Machine-learning estimates for materials that may not exist.

Calculations on ErAuSn(110) with a HfS2(0001) overlayer with ML-r²SCAN+rVV10 (remark: this method failed a lab check) yield a work of separation of 0.87 J/m².